Machine-learning estimates, not calculations

La(001)/scheelite-type LiYF$_{4}$(101) interface
functional: surrogate r2SCAN+rVV10
remark: this method failed a lab check: a work of adhesion's change between two substrates
interface separation energy: 0.51 J m⁻²

I$\bar{4}$3d Cu$_{15}$Si$_{4}$(110) with a Pm$\bar{3}$m NdCd(100) overlayer
functional: surrogate r2SCAN+rVV10
work of separation per unit area: 2.86 J m⁻²

Amm2 KNbO$_{3}$(010) with a R$\bar{3}$m KYS$_{2}$(10$\bar{1}$4) overlayer
functional: surrogate r2SCAN+rVV10
work of separation per unit area: 0.84 J m⁻²

C2/m CuAl(001) on Fm-3m Pt(110)
functional: surrogate r2SCAN+rVV10
work of separation per unit area: 5.16 J m⁻²

Pm$\bar{3}$m RbCaF$_{3}$(110) with a Pm$\bar{3}$m MgAg(110) overlayer
functional: surrogate r2SCAN+rVV10
remark: this method failed a lab check: work of separation
work of separation per unit area: 0.74 J m⁻²

P6$_{3}$/mmc InGaO$_{3}$(0001) with a R$\bar{3}$m PtTe(0001) overlayer
functional: surrogate r2SCAN+rVV10
remark: this method failed a lab check: work of separation
work of separation per unit area: 0.36 J m⁻²

Pt(001)/C40-type TaSi$_{2}$(11$\bar{2}$1) interface
functional: surrogate r2SCAN+rVV10
remark: this method has passed no lab check, and failed one on pairs that react
interface separation energy: 4.85 J m⁻²

P6$_{3}$/mcm Zr$_{5}$Al$_{3}$C(0001) with a Fm$\bar{3}$m Au(111) overlayer
functional: surrogate r2SCAN+rVV10
work of separation per unit area: 3.29 J m⁻²

P6$_{3}$/mmc LiNbO$_{2}$(0001) with an I4/mcm Ba$_{3}$SiO$_{5}$(110) overlayer
functional: surrogate r2SCAN+rVV10
work of separation per unit area: 1.6 J m⁻²

I4/mmm In(110) with a Cmcm TiSi$_{2}$(010) overlayer
functional: surrogate r2SCAN+rVV10
work of separation per unit area: 1.86 J m⁻²

Cmcm CsCuO(010) with a Fm$\bar{3}$m Au(100) overlayer
functional: surrogate r2SCAN+rVV10
remark: this method failed a lab check: work of separation
work of separation per unit area: 0.55 J m⁻²

R$\bar{3}$m KLaO$_{2}$(10$\bar{1}$4) with an I$\bar{4}$3d Bi$_{4}$Si$_{3}$O$_{12}$(100) overlayer
functional: surrogate r2SCAN+rVV10
work of separation per unit area: 0.57 J m⁻²

Cmmm Ta$_{5}$B$_{6}$(010) with a P6$_{3}$/mmc VP(10$\bar{1}$0) overlayer
functional: surrogate r2SCAN+rVV10
work of separation per unit area: 4.95 J m⁻²

Pm$\bar{3}$m VTc(110) with a Pm$\bar{3}$m Sc$_{3}$InN(100) overlayer
functional: surrogate r2SCAN+rVV10
work of separation per unit area: 3.64 J m⁻²

P6$_{3}$mc CdSe(11$\bar{2}$0) with a Cmcm NbB(010) overlayer
functional: surrogate r2SCAN+rVV10
remark: this method failed a lab check: work of separation
work of separation per unit area: 2.14 J m⁻²

C2/m Ni$_{3}$Sn$_{4}$(001) with an I4/mmm TiAl$_{3}$(001) overlayer
functional: surrogate r2SCAN+rVV10
work of separation per unit area: 2.8 J m⁻²